## GaLa₃O₆ (P4/m)
ML-r2SCAN meta-GGA results
shear modulus: 48.5 GPa

## Al₃Ba₄Ga₂ (P6̄2m)
ML-r2SCAN meta-GGA results
shear modulus: 15.9 GPa

## Hf₃Si₂Zr (P6̄2m)
ML-r2SCAN meta-GGA results
shear modulus: 88 GPa

## Co₂GeNi (Fm3̄m)
ML-r2SCAN meta-GGA results
shear modulus: 70 GPa

## ZrCrB4 (Pbam)
ML-r2SCAN+rVV10 results
shear modulus: 227 GPa

## Ru₃Sc₂Si₃Zr (Amm2)
ML-r2SCAN meta-GGA results
shear modulus: 106 GPa

## CaFeGa₄In₁₂Sn₄ (I4mm)
ML-r2SCAN meta-GGA results
shear modulus: 15.4 GPa

## Cu₂O₁₃RbSi₂U₂ (R3)
ML-r2SCAN+U results
shear modulus: 36.5 GPa

## RbLiNO₃F·H₂O (P2₁/c)
ML-r2SCAN meta-GGA results
shear modulus: 9.0 GPa

## Ge₅O₁₆Si₃ (C2)
ML-r2SCAN meta-GGA results
shear modulus: 27.9 GPa

## Ge₃Se₁₀Sn₂Sr₂₀ (C2)
ML-r2SCAN+D4 results
shear modulus: 21.8 GPa

## Sn12O23 (Cm)
ML-r2SCAN meta-GGA results
shear modulus: 78 GPa

## N₆₄V₆₃Zn (Fm3̄m)
ML-r2SCAN meta-GGA results
shear modulus: 198 GPa

## La3ZnSn (C2/m)
ML-r2SCAN meta-GGA results
shear modulus: 20.2 GPa

## La3Rh4Si4 (Immm)
ML-r2SCAN meta-GGA results
shear modulus: 50 GPa

## Mg7Ta5B3C7 (R-3m)
ML-r2SCAN+rVV10 results
shear modulus: 81 GPa

## IrLa₂Si₂ (C2/m)
ML-r2SCAN meta-GGA results
shear modulus: 37.6 GPa

## Al₂MgS₂SeTe (R3m)
ML-r2SCAN+rVV10 results
shear modulus: 20.0 GPa

## Be₂Si₄Y₃ (P6̄2m)
ML-r2SCAN meta-GGA results
shear modulus: 81 GPa

## Ge₃Pb (P4̄m2)
ML-r2SCAN+rVV10 results
shear modulus: 33.7 GPa

## Fe₆Ga₂LaTi₃Zn₃ (P4̄m2)
ML-r2SCAN meta-GGA results
shear modulus: 44.6 GPa

## Ac₃IrPd₂Sr₃ (P6̄2m)
ML-r2SCAN meta-GGA results
shear modulus: 15.7 GPa

## NaMnMoO5 (Cm)
ML-r2SCAN+U results
shear modulus: 29.5 GPa

## AlBaNiSi₂ (Pnma)
ML-r2SCAN meta-GGA results
shear modulus: 47.0 GPa